Rough figures, taken from calculations and perturbed at random

| compound | symmetry | case | method | remark | result |
|---|---|---|---|---|---|
| baddeleyite-type hafnium(IV) oxide | - | tin-for-hafnium substitution neighboring a calcium-for-hafnium substitution | approximate HSE06 hybrid DFT | some electrons of Ca_Hf–Sn_Hf(-4) may be the host's own | pairing energy for (Ca(Hf)–Sn(Hf))^-4 formed from Ca(Hf)^-2 + Sn(Hf)^-2 (positive = bound) -0.72 eV |
| ordered Hf0.5Zr0.5O2 | Pc, monoclinic | oxygen-site vacancy neighboring a carbon-for-oxygen substitution, an ordered alloy | approximate HSE06 hybrid DFT | - | pairing energy for (C(O)–V(O))^+2 formed from C(O)^0 + V(O)^+2 (positive = bound) 1.55 eV |
| 4H-carborundum | - | silicon-on-carbon antisite defect neighboring a boron-for-carbon substitution | approximate HSE06 hybrid DFT | at or just beyond a band edge in HSE06 | charge-state transition level (+2/+1) referenced to the VBM -0.42 eV |
| wurtzite gallium mononitride | - | manganese-for-gallium substitution neighboring an arsenic-for-nitrogen substitution | approximate HSE06 hybrid DFT | - | charge-state transition level (0/−1) referenced to the VBM 2.61 eV |
| baddeleyite (zirconium(IV) oxide) | - | niobium-for-zirconium substitution neighboring a lanthanum-for-zirconium substitution | approximate HSE06 hybrid DFT | - | pairing energy for (La(Zr)–Nb(Zr))^0 formed from La(Zr)^-1 + Nb(Zr)^+1 (positive = bound) 0.08 eV |
| beta-gallium sesquioxide | C2/m, monoclinic | silicon-for-gallium substitution neighboring an iron-for-gallium substitution | approximate HSE06 hybrid DFT | - | charge-state transition level (+2/+1) referenced to the VBM 0.19 eV |
| aluminum(III) oxide | C2/m, monoclinic | oxygen-vacancy-assisted migration of oxygen-site fluorine, θ-phase, charge state +3 | approximate r2SCAN meta-GGA | The guest and the vacancy have formal charges of one sign, so they may repel, and be kept together only by the definition | [0 1 0] migration barrier 1.68 eV |
| zinc monoxide | P6_3mc, hexagonal | Al(i) migration, wurtzite, charge state +3 | approximate r2SCAN meta-GGA | In r2SCAN a form with the displaced host atom further from the guest, or the host further rearranged, lies up to 0.3 eV below the lowest compact form | migration barrier in the (0 0 1) plane 1.35 eV |
| diamond cubic elemental silicon | - | vacancy neighboring an indium substitutional | approximate HSE06 hybrid DFT | - | pairing energy for (In(Si)–V(Si))^-2 formed from In(Si)^-1 + V(Si)^-1 (positive = bound) 1.7 eV |
| beta-trisilicon tetranitride | P6_3/m, hexagonal | phosphorus-for-silicon substitution neighboring a hafnium-for-silicon substitution | approximate HSE06 hybrid DFT | some electrons of Hf_Si–P_Si(-5) may be the host's own; Hf_Si–P_Si(-5) may not be converged; some electrons of Hf_Si(-2) may be the host's own; some electrons of P_Si(-3) may be the host's own | pairing energy for (Hf(Si)–P(Si))^-5 formed from Hf(Si)^-2 + P(Si)^-3 (positive = bound) 0.7 eV |
| germanium(IV) oxide | P3_121, trigonal | P(i) migration, α-quartz, charge state -1 | approximate r2SCAN meta-GGA | In r2SCAN a form with the displaced host atom further from the guest, or the host further rearranged, lies up to 0.3 eV below the lowest compact form | barrier to long-range migration in three dimensions 2.24 eV |